Rough figures, taken from calculations and perturbed at random.

For Fd-3m HfMo2 (110) deposited on C2/c Pd5B2 (100), the work of separation per unit area expected from approximate r²SCAN+rVV10 is about 4.51 J/m^2.
Applied to I-42d AgGaTe2 (101) deposited on Fm-3m SnTe (110), approximate r²SCAN+rVV10 gives the work of separation per unit area as 0.0 J/m^2.
With approximate r²SCAN+rVV10, the work of separation per unit area for P213 CoSi (110) deposited on Pm-3m Cu3Au (110) is 3.08 J/m^2.
Approximate r²SCAN+rVV10 work of separation per unit area for F-43m BP (100) deposited on Fm-3m KI (100): about 0.55 J/m^2.
Checked the approximate r²SCAN+rVV10 work of separation per unit area for Fm-3m PbSe(110) on F-43m ScNiBi(110) and got 1.57 J/m^2.
The approximate r²SCAN+rVV10 number for the separation energy per unit area of bilayer CrGeTe3 (remark: this method failed a lab check: work of separation) is 0.1 J/m^2.
